Approximate values: calculated results with some random noise added.

For reference, the approximate r2SCAN E_rel (substitutional, Si atomic layer 3, main interface site = 0) for In substituting for Ge or Si at the Si0.5Ge0.5/Si(111) heterointerface (1.95×10¹⁴ per cm²) (remark: the alloy is an ordered stand-in) is about 0.20 eV.
We consider H as an interstitial at the interface of In0.5Ga0.5As on InP(001) (1.43×10¹⁴ per cm²), for which the approximate HSE06 relative energy of the interface interstitial (main interface site as zero) is -0.01 eV.
This section concerns an interstitial Br atom at the Si0.5Ge0.5-on-Si(111) interface (1.95×10¹⁴ per cm²) (remark: another sort of site lies lower; the alloy is an ordered stand-in), whose energy for Si-site substitution in the second atomic layer of Si with respect to the main interfacial site in approximate r2SCAN is about -1.08 eV.
Applied to an interfacial In_Ge or In_Si defect in the Ge/Si(001) heterostructure (1.69×10¹⁴ per cm²), approximate r2SCAN gives the E(Si site, interior of Si) − E(main interface site) as about 0.6 eV.
Entry for Ga- or In-site Zn at the In0.5Ga0.5As-on-InP(001) interface (1.43×10¹⁴ per cm²): approximate r2SCAN energy at the In site in the second atomic layer of In0.5Ga0.5As relative to the main interface site = 0.03 eV.
Property: energy on the Ga site in the eighth atomic layer of GaAs relative to the main interface site; system: Al- or Ga-site Be at the AlAs-on-GaAs(001) interface (1.56×10¹⁴ per cm²); approximate r2SCAN value: -0.04 eV.
System: interstitial Cl at the In0.5Al0.5P/In0.5Ga0.5P(001) interface (1.55×10¹⁴ per cm²); functional: approximate HSE06; relative energy of the interface interstitial (main interface site as zero): about 0.05 eV.
The approximate r2SCAN data give the relative energy of the interface interstitial (main interface site as zero) for the H interstitial at the interface between Ge and the Si(110) substrate (1.59×10¹⁴ per cm²) as about 0.0 eV.
With exchange and correlation described by approximate r2SCAN, the energy for Ge-site substitution in the second atomic layer of Ge with respect to the main interfacial site for an interfacial Zn_Ge or Zn_Si defect in the Ge/Si(110) heterostructure (1.59×10¹⁴ per cm²) is 0.0 eV.
For the energy at the Ga site in the second atomic layer of GaAs relative to the main interface site of Ga- or In-site Mg at the In0.5Ga0.5P-on-GaAs(001) interface (1.56×10¹⁴ per cm²), approximate r2SCAN yields about 0.15 eV.
Within approximate r2SCAN, the energy of the substitutional solute in the first atomic layer on the Si side, relative to the primary interface site for an interfacial Tl_Ge or Tl_Si defect in the Ge/Si(111) heterostructure (1.95×10¹⁴ per cm²) comes to about 0.12 eV.
[approximate HSE06] The interstitial site energy in the bulk-like region of Si, referenced to the main interfacial site for an interstitial Cu atom at the Si0.5Ge0.5-on-Si(110) interface (1.19×10¹⁴ per cm²) (remark: the alloy is an ordered stand-in) is about -0.02 eV.
In this work, the energy for Ge-site substitution in the second atomic layer of Ge with respect to the main interfacial site for substitutional Sn on the Ge site at the GaAs/Ge(110) interface (1.46×10¹⁴ per cm²) at the approximate r2SCAN level is about 0.1 eV.
